| crystal | space group | method | surface energy σ [J/m²] |
|---|---|---|---|
| Rb₃SbS₃Se(12-32) slab | R3m, no. 160 | ML-r2SCAN+rVV10 | 0.3 |